These calculated values have been blurred a little, so none is exact.

Note on AlInAs2 (112) [zincblende (110)]/MgAl2O4 (110): valence band offset of AlInAs2 with respect to MgAl2O4 with approximate r2SCAN+rVV10 with HSE06 band edges is about 3.6 eV.
Approximate r2SCAN meta-GGA dopant energy on the Si lattice site in the third Si atomic layer from the interface, relative to the primary interface site for Ge on (111) Si with Zn substitution for either Ge or Si at the interface (1.95×10¹⁴ per cm²): about 0.7 eV.
For a vacancy–H defect pair (Va_Hf–H_i) in ferroelectric orthorhombic HfO2 (remark: the host may rearrange around v_Hf–H_i(0); the host may rearrange around v_Hf(-1); v_Hf can rearrange into a lower defect), the binding energy of the complex for Va_Hf^-1 + H_i^+1 -> (Va_Hf-H_i)^0 (energy cost of separating the pair) at the approximate HSE06 hybrid DFT level of theory is about 1.6 eV.
At the approximate r2SCAN meta-GGA level, the (0/-2) charge transition level above the VBM for a Sc–H defect pair (Sc_Zr–H_i) in baddeleyite (ZrO2) is 3.26 eV.
Estimated valence band offset of AlAs0.25P0.75 with respect to AlAs0.5P0.5 for the AlAs0.25P0.75/AlAs0.5P0.5 heterojunction grown on GaP(001) (approximate HSE06 + SOC): about -0.3 eV.
The approximate dielectric-dependent hybrid + SOC conduction band offset of β-Al1.5Ga0.5O3 with respect to β-Al1.25In0.25Ga0.5O3 for β-Al1.25In0.25Ga0.5O3/β-Al1.5Ga0.5O3 on β-Al1.5Ga0.5O3(001) is 0.52 eV.
